Predictions of a model fitted to DFT (not first-principles results)

We ran an ML model of the study of adsorption in HSE06 (starting from r²SCAN's structures) on a Sc2Pd5Al(041) slab (space group #55) and found that its ΔE_ads(CO) at the HSE06 level is -1.23 eV.

We ran ML-DFT-r2SCAN on amorphous Si88Sr7Al5 oxynitride with 39% N (remark: a learned potential made the glass) and found that its formation energy per atom (ΔE_f) is -2.14 eV/atom.

When v_Y migration in YPS (space group #2) (ion charge: 3, path: the easiest) is calculated with ML-HSE06 on a learned potential's paths, the E_m is 2.60 eV.

When v_O migration in Zn2Mn3O8 (space group #212) (ion charge: -2, path: the easiest) is calculated with ML-HSE06 on a learned potential's paths, the E_m is 1.08 eV.

When a-HfBaOxNy (Hf:Ba = 76:24, O:N = 95:5) is calculated with ML-r²SCAN+rVV10 (remark: a learned potential made the glass), the formation energy per atom (E_form) is -3.55 eV/atom.

We ran ML-DFT-r2SCAN on Ag2HgSe2 (space group P21/c) and found that its ΔE_f is -0.17 eV/atom.

We ran ML-DFT-r2SCAN on a LiY2CuSe4(21-31) slab (space group #160) (from the bulk band edges) and found that its ionization potential is 4.92 eV.

When Y hopping between interstitial positions in diyttrium trisulfide (space group #167) (ion charge: 3, path: the easiest) is calculated with ML-r²SCAN on a learned potential's paths, the E_m is 2.10 eV.